- bilayer Nb2GaS2 in the 1T phase: ML-r²SCAN+rVV10 (remark: this method failed a lab check) work of separation 0.418 J/m²